Estimates from a network trained on simulations for possibly hypothetical materials (not first-principles results):

With ML-r2SCAN, we obtain for Ti8N5 (C2/m, #12) a Q_LSP (−ε′/ε″) at 633 nm of 0.05.

With ML-r2SCAN, we obtain for La2NiZn3Au4 (P-4m2) a Q_LSP (−ε′/ε″) at 633 nm of 0.62.

With ML-r2SCAN, we obtain for Y4Mg6Ag2Rh2Au (I-42m, #121) a Q_LSP (−ε′/ε″) at 633 nm of 0.59.

Calculations on Sr2Ag3Mn4Sn (P-4m2) with ML-r2SCAN yield a Q_LSP (−ε′/ε″) at 633 nm of 0.43.

Calculations on Ta3WNb2 (P4/mmm, #123) with ML-r2SCAN yield a Q_LSP (−ε′/ε″) at 633 nm of 0.14.

Calculations on Ti2Ni3Rh2 (C2/m, #12) with ML-r2SCAN yield a Q_LSP (−ε′/ε″) at 633 nm of 0.00.

Calculations on Sr3Zn4Ga8Ag4Rh4 (I-4m2, #119) with ML-r2SCAN yield a Q_LSP (−ε′/ε″) at 633 nm of 0.52.

Calculations on Ca5MgPd6 (Immm, #71) with ML-r2SCAN yield a Q_LSP (−ε′/ε″) at 633 nm of 1.47.

Calculations on ScGaPd6 (Cmmm, #65) with ML-r2SCAN yield a Q_LSP (−ε′/ε″) at 633 nm of 0.00.

Calculations on Ba2NiP4Pd (Pm, #6) with ML-r2SCAN yield a Q_LSP (−ε′/ε″) at 633 nm of 0.02.

With ML-r2SCAN, we obtain for PtAg2Ga8 (C2/m, #12) a Q_LSP (−ε′/ε″) at 633 nm of 0.57.

With ML-r2SCAN, we obtain for Hf6Zr4Al9Zn2 (Pmm2, #25) a Q_LSP (−ε′/ε″) at 633 nm of 0.02.